formula, space group, method, remark, result
tetragonal PaNbO₅, "P4/n, tetragonal", ML-HSE06, -, predicted band gap 4.24 eV
tetragonal Au₃Rh₄AlMg₄, "P4/mmm, tetragonal", ML-r²SCAN, -, plasma frequency 4.90 eV
cubic GaCuTi₆, "Pm-3, cubic", ML-r²SCAN, -, shear modulus 66 GPa
tetragonal zirconia-type ZrO₂(001) covered by Bi(0001), -, ML-r²SCAN+rVV10, this method failed a lab check, work of separation 0.35 J/m²
melt-quenched amorphous Zr₀.₆Si₀.₂₉Al₀.₀₇Hf₀.₀₄O₁.₉₆₅, -, ML-r²SCAN+rVV10, a learned potential made the glass, density 4.57 g/cm³
"crystalline V₃Pt on a-HfSiO₄, interfacial oxygen 2 nm⁻²", -, ML-r²SCAN, a learned potential made the glass; this method failed a lab check, effective work function 4.30 eV
amorphous Al73Ga27 oxide, -, ML-r²SCAN with HSE06's shift, a learned potential made the glass; this method failed a lab check, predicted Tauc gap 4.52 eV
P63mc BeO(11-20) on Ama2 Sr2SnS4(010), -, ML-r²SCAN+rVV10 with HSE06 band edges, -, valence offset (film less substrate) -2.76 eV
Al15CrN16, P3m1, ML-r²SCAN, -, energy of formation -1.52 eV/atom
PdGe on Ge(001), -, ML-r²SCAN with HSE06 band edges, this method failed a lab check, electron barrier 0.68 eV
YIn3 on 4H-SiC(000-1), -, ML-r²SCAN with HSE06 band edges, this method failed a lab check, electron barrier 2.31 eV
LiNbO₃(11−20) covered by Tl(0001), -, ML-r²SCAN+rVV10 with HSE06 band edges, -, electron barrier 0.58 eV
Lu2MgO4, Fd-3m, ML-HSE06, -, predicted band gap 5.26 eV
monoclinic In₂Pu₃Ba₄HO₁₄, "C2/m, monoclinic", ML-r²SCAN+U, -, mean electron mass 21.6 m_e
O-terminated diamond(110) with a PtSi overlayer, -, ML-r²SCAN, -, interface energy -1.14 J/m²
cubic LaAlO₃(110)/W₂C(010) interface, -, ML-r²SCAN+rVV10, this method failed a lab check, work of separation 2.58 J/m²